* c-BN(110) with a WRh3 overlayer: ML-r²SCAN with HSE06 band edges (remark: this method failed a lab check) electron Schottky barrier 3.06 eV
* EuBi2O4F (P4/mmm), (114) surface, from the bulk band edges: ML-r2SCAN ionization potential (IP) 5.23 eV